Estimated by a model fitted to DFT

surrogate r²SCAN+rVV10 gives Fm-3m Ag(111) on P6/mmm MgB2(10-11) an interfacial work of separation of 1.8 J/m2.
surrogate r²SCAN+rVV10 predicts that tetragonal CuInSe2 (110) with a cubic PdAs2 (100) overlayer (remark: this method failed a lab check: work of separation) has an interfacial work of separation of 0.9 J/m2.
surrogate r²SCAN+rVV10 predicts that trigonal MgCl2 (0001) with a cubic LaH2 (111) overlayer (remark: this method failed a lab check: work of separation) has an interfacial work of separation of 0.3 J/m2.
surrogate r²SCAN+rVV10 predicts that rhombohedral BaGeF6 (11-20) with a cubic CaO (100) overlayer has an interfacial work of separation of 0.5 J/m2.
surrogate r²SCAN+rVV10 predicts that cubic LaN (100) with a monoclinic Nb2Se (100) overlayer (remark: this method failed a lab check: work of separation) has an interfacial work of separation of 1.3 J/m2.
surrogate r²SCAN+rVV10 predicts that Ce (111) on orthorhombic perovskite-structured LaInO3 (010) (remark: this method failed a lab check: a work of adhesion's change between two substrates) has an interfacial work of separation of 3.8 J/m2.
surrogate r²SCAN+rVV10 gives monoclinic Sr2B2O5 (101) with a rhombohedral Al2O3 (01-12) overlayer an interfacial work of separation of 0.8 J/m2.
surrogate r²SCAN+rVV10 predicts that hexagonal Pt2Ge (10-10) with an orthorhombic Pd7Se4 (010) overlayer has an interfacial work of separation of 2.3 J/m2.
surrogate r²SCAN+rVV10 predicts that cubic TiIr3 (110) with a hexagonal FeSn (0001) overlayer has an interfacial work of separation of 4.6 J/m2.
surrogate r²SCAN+rVV10 predicts that orthorhombic Na2PtO2 (011) with a cubic YPt2 (111) overlayer (remark: this method failed a lab check: work of separation) has an interfacial work of separation of 1.5 J/m2.
surrogate r²SCAN+rVV10 predicts that triclinic HfZrO4 (001) [baddeleyite (001)] with a cubic La (100) overlayer (remark: this method failed a lab check: work of separation) has an interfacial work of separation of 2.4 J/m2.
surrogate r²SCAN+rVV10 gives trigonal Ag2F (10-10) with an orthorhombic LaRh (001) overlayer an interfacial work of separation of 2.9 J/m2.